Surrogate-model predictions

Compound	Method	Remark	Work per unit area to separate the interface into two free surfaces [J m-2]
cubic YSe(100) on tetragonal SrS2(112)	ML-r2SCAN+rVV10	this method failed a lab check: work of separation	1.09